LaMg2Sn2 (space group Pbam) by ML-r2SCAN → lightness in the CIE L*a*b* color space 78.9
VCuAu (space group Cmcm) by ML-r2SCAN → lightness in the CIE L*a*b* color space 80.2
tetragonal intermetallic ScPdAl2 (space group P4/mmm) by ML-r2SCAN → lightness in the CIE L*a*b* color space 76.7
tetragonal intermetallic CaVSn (space group P4/nmm) by ML-r2SCAN → lightness in the CIE L*a*b* color space 73.2
rhombohedral BiB4N4 (space group R-3m) by ML-r2SCAN+rVV10 → lightness in the CIE L*a*b* color space 52.0
trigonal ordered Sr0.5Ca0.5Co3Ni2P3 (space group P-3m1) by ML-r2SCAN → lightness in the CIE L*a*b* color space 75.8
BaIrBN (space group P4/nmm) by ML-r2SCAN → lightness in the CIE L*a*b* color space 71.5
Co8Ni (space group I4/mmm) by ML-r2SCAN → lightness in the CIE L*a*b* color space 83.3
orthorhombic TiScSi (titanium scandium silicide) (space group Pnma) by ML-r2SCAN → lightness in the CIE L*a*b* color space 75.8
monoclinic Ba3NbNi2Te5 (barium niobium nickel telluride) (space group P21/m) by ML-r2SCAN+rVV10 → lightness in the CIE L*a*b* color space 64.1
Zr2Sc6Si3Ni3B6Pt3 (space group P4/mmm) by ML-r2SCAN → lightness in the CIE L*a*b* color space 75.7
HfRh3Sb (space group P21/m) by ML-r2SCAN → lightness in the CIE L*a*b* color space 77.3
orthorhombic intermetallic InAu11 (space group Cmmm) by ML-r2SCAN → lightness in the CIE L*a*b* color space 85.0
LiBe4 (space group I4/m) by ML-r2SCAN → lightness in the CIE L*a*b* color space 75.0
orthorhombic Ga2AuSi3 (gallium gold silicide) (space group Fmmm) by ML-r2SCAN → lightness in the CIE L*a*b* color space 82.2
tetragonal intermetallic SnPd7Al2 (space group I4/mmm) by ML-r2SCAN → lightness in the CIE L*a*b* color space 81.7